Compound; Functional; Remark; Work of separation [J/m²]
Pd(001)/KCl(110); ML-r2SCAN+rVV10; this method failed a lab check; 0.66